Estimates, from a fitted model

# ML-estimated electron affinity [electron-volts]; ML-estimated band gap [electronvolts]
C$_{0.98}$Cl$_{0.02}$, 1.9, 3.5